Task: estimate the ML-r²SCAN with HSE06's shift result for a-Ag0.02Se0.98 (remark: a learned potential made the glass; this method failed a lab check).
Answer: predicted Tauc gap 1.30 eV

Task: estimate the ML-DFT-r2SCAN result for Al4Cr3Si9Tc8 (P-4m2).
Answer: bulk modulus K 225 GPa